Output of a DFT surrogate for known or invented materials (not first-principles results)

At the ML-r2SCAN+rVV10 level, melt-quenched amorphous Zr0.58Mg0.42O1.15N0.29 (remark: a learned potential made the glass) shows a formation energy of -2.97 eV/atom.
At the ML-r2SCAN+rVV10 level, the Fm-3m BaS (100)/Cmcm CsCuO (010) interface, fit 4 (remark: this method failed a lab check) shows a work of separation of 0.36 J/m².
According to ML-r²SCAN, largely disordered HfPt deposited on amorphous HfO2 (remark: a learned potential made the glass) has a unrelaxed work of separation of 4.10 J/m².
At the ML-r²SCAN level, Sn3Lu deposited on amorphous ZrO2 (remark: a learned potential made the glass; this method failed a lab check) shows an effective work function of 3.75 eV.